Values estimated by a neural network

| Compound | Symmetry | Method | Resistivity times mean free path [×10⁻¹⁶ Ω m²] |
|---|---|---|---|
| AuPd4Ba2Sb3 | P-4m2 | ML-r2SCAN | 18.6 |
| In3AgSc2 | Cmmm | ML-r2SCAN | 16.6 |
| ZnNi2Si | Fm-3m | ML-r2SCAN | 6.9 |
| ZnVFe2 | I-42m | ML-r2SCAN | 15.5 |
| CaNi2Si | Pmmn | ML-r2SCAN | 16.9 |
| Mg5La7Sr | Imm2 | ML-r2SCAN | 34.5 |
| Pt4Ag3Ni4Zn2Sc | R-3m | ML-r2SCAN | 15.7 |
| ZrPd5Zn4 | P4/mmm | ML-r2SCAN | 12.3 |
| Zn4Mg9Ca11 | P31m | ML-r2SCAN | 21.0 |
| Mg8RhCu2 | C2/m | ML-r2SCAN | 13.1 |
| Co2Pt5 | C2/c | ML-r2SCAN | 13.0 |
| NPd2Ga | Pnma | ML-r2SCAN | 38.0 |